crystal	space group	case	functional	remark	result
CsKNa4B2N4	P312	-	ML-r2SCAN+rVV10	-	predicted VBM–CBM gap 2.01 eV
SiICl2	P-1, triclinic	-	ML-rev-vdW-DF2	-	ΔEf -0.92 eV/atom
Ac2CaGeO6	C2/m	(31-1) surface	ML-DFT (r2SCAN)	-	VBM depth below vacuum 5.59 eV
Nb (110)/β-YF3-type YF3 (001)	-	-	ML-r2SCAN+rVV10 with HSE06 band edges	-	electron barrier height 3.41 eV
vanadium sesquioxide (V2O3)	R-3, rhombohedral	(21-34) surface, from the bulk band edges	ML-DFT (r2SCAN)	-	VBM depth below vacuum 4.33 eV
Zr6ReCBr15	R-3, rhombohedral	-	ML-DFT (r2SCAN)	-	shear modulus μ 14.9 GPa
Sr2PN3	C2/c	V on P's site	ML-DD-RSH-CAM	further charges may be stable	E(0/+) - E_VBM 0.38 eV
CuCoTe6	R-3, rhombohedral	-	ML-r2SCAN+rVV10	-	B0 59 GPa
single-layer GeS in contact with NiSi2 (111)	-	-	ML-r2SCAN+rVV10 with HSE06 band edges	this method failed a lab check	electron barrier height 1.12 eV
Bi2Fe2O5	Pnma, orthorhombic	-	ML-r2SCAN+U	-	ΔEf -1.34 eV/atom
Ba2CaTe3	P-3m1, trigonal	-	ML-r2SCAN+rVV10	without LO-TO splitting	highest phonon wavenumber at q = 0 (without LO–TO splitting) 181 cm-1
Pm-3m CoAl(110) on P4/nmm ZrSiSe(001)	-	-	ML-r2SCAN+rVV10	this method failed a lab check	work of separation per unit area 1.19 J/m^2
amorphous Sb76La24 oxide	-	-	ML-DFT (r2SCAN)	a learned potential made the glass	formation energy E_f -2.17 eV/atom
BaPtZn2Ga	Imm2	-	ML-DFT (r2SCAN)	-	ΔEf -0.54 eV/atom
Sr3Al2As4	C2/c	As vacancy	ML-r2SCAN with HSE06 band edges	further charges may be stable	E(0/+) - E_VBM 1.12 eV
Zr5Te4/Si (110) contact, with Er segregation	-	-	ML-DFT (r2SCAN)	-	interfacial energy γ 0.19 J/m^2
As2TeSe2	R-3m, rhombohedral	-	ML-r2SCAN+D4	-	shear modulus μ 22.2 GPa
WGe2/InGaP2 (110) contact	-	-	ML-DFT (r2SCAN)	-	interfacial energy γ 1.15 J/m^2
I41md NbP(001) on R-3m Cs2O(0001)	-	-	ML-r2SCAN+rVV10 with HSE06 band edges	this method failed a lab check	electron barrier height 1.69 eV
non-crystalline SiC0.449 (1.715 g/cc)	-	-	ML-r2SCAN+rVV10	a learned potential made the glass	ΔEf 0.43 eV/atom
amorphous Ta65Bi35 oxide	-	-	ML-r2SCAN with HSE06's shift	a learned potential made the glass; this method failed a lab check	predicted E_Tauc 4.19 eV
Sr2MnNbO6	C2/c, monoclinic	-	ML-r2SCAN+U	-	electron band mass 0.84 m0
In0.25Al0.4375Ga0.3125Sb/InP heterojunction, coherently strained to (001)-oriented InAs	-	-	ML-HSE06 + SOC	this method failed a lab check	valence band offset of In0.25Al0.4375Ga0.3125Sb with respect to InP 0.80 eV
Sr2Ca2SbAsO	I4mm, tetragonal	-	ML-DFT (r2SCAN)	-	εs 18.2
Bi2NiTeO8	Cmmm, orthorhombic	-	ML-hybrid DFT (HSE06)	-	predicted VBM–CBM gap 0.00 eV
Hg2OsO4	C2/m, monoclinic	-	ML-r2SCAN+U+rVV10	-	B0 67 GPa
a-Sc-Fe-Y (25 at.% Fe and 18 at.% Y, balance Sc)	-	-	ML-DFT (r2SCAN)	a learned potential made the glass	ΔEf 0.13 eV/atom
Na4Mg2Te2H18Ru	P-1, triclinic	-	ML-DFT (r2SCAN)	-	predicted VBM–CBM gap 3.18 eV
CdAl2As2Te	Pmn21	-	ML-DFT (r2SCAN)	-	B0 60 GPa
La3InN	Pnma	-	ML-DFT (r2SCAN)	-	predicted VBM–CBM gap 0.00 eV
Mn4Co8Al3Ge	Pmc21, orthorhombic	-	ML-DFT-PBEsol	-	shear modulus μ 108 GPa
I41/amd TiO2(112) on P21/m PbTi3O7(100)	-	-	ML-r2SCAN+rVV10 with HSE06 band edges	-	valence band offset of TiO2 with respect to PbTi3O7 -1.88 eV